Predictions of a model fitted to DFT for possibly hypothetical materials (not first-principles results)

Task: estimate the ML-r2SCAN meta-GGA result for a (101)-oriented triclinic Ac$_2$HPO$_2$ surface (P$\bar{1}$).
Answer: estimated band gap at the surface 1.5 eV

Task: estimate the ML-r2SCAN+rVV10 result for a (101)-oriented triclinic CuO$_2$NH$_2$Br surface (P$\bar{1}$).
Answer: estimated band gap at the surface 0.8 eV

Task: estimate the ML-r2SCAN meta-GGA result for a (100)-oriented orthorhombic Tb$_3$AcS$_6$ surface (Cmc2$_1$) (remark: 4f levels left out).
Answer: estimated band gap at the surface 1.8 eV

Task: estimate the ML-r2SCAN meta-GGA result for a (010)-oriented triclinic CeSn$_7$O$_{16}$ surface (P$\bar{1}$).
Answer: estimated band gap at the surface 1.6 eV

Q: What does ML-r2SCAN meta-GGA give for the (10-11) surface of SrCaZn4N4 (P-3m1)?
A: The estimated band gap at the surface is 0.9 eV.

Q: What does ML-r2SCAN+rVV10 give for a (0001)-oriented hexagonal platinum diselenide surface (P6$_3$/mmc)?
A: The estimated band gap at the surface is 0.4 eV.

Task: estimate the ML-r2SCAN meta-GGA result for the (100) surface of Li2GeS3 (Cmc21).
Answer: estimated band gap at the surface 2.7 eV

Task: estimate the ML-r2SCAN+rVV10 result for the (100) surface of Ir(TeO3)Br (P21/c).
Answer: estimated band gap at the surface 1.8 eV

Task: estimate the ML-r2SCAN meta-GGA result for the (11-1) surface of SrMgB2O5 (P1).
Answer: estimated band gap at the surface 4.4 eV

Task: estimate the ML-r2SCAN meta-GGA result for the (100) surface of Cd5Si2Ge3Sb5P5 (Pnma).
Answer: estimated band gap at the surface 0.3 eV

Q: What does ML-r2SCAN meta-GGA give for a (110)-oriented tetragonal KSb$_4$F$_{13}$ surface (I$\bar{4}$)?
A: The estimated band gap at the surface is 5.2 eV.

Q: What does ML-r2SCAN+rVV10 give for the (10-1) surface of K2H2Se (C2/c)?
A: The estimated band gap at the surface is 3.4 eV.